# Properties predicted by machine learning for possibly hypothetical materials (not simulated directly)

ML-r2SCAN run on monoclinic Pd₂Co [P2₁/m, monoclinic] finished: formation energy per atom = 0.02 eV per atom
an ML model of a dielectric-dependent hybrid+SOC run on β-Al₁.₅Ga₀.₅O₃/β-Al₁.₂₅In₀.₂₅Ga₀.₅O₃ heterojunction on β-AlIn₀.₂₅Ga₀.₇₅O₃(010) (remark: this method failed a lab check) finished: CBO (β-Al₁.₂₅In₀.₂₅Ga₀.₅O₃ relative to β-Al₁.₅Ga₀.₅O₃) = -0.77 eV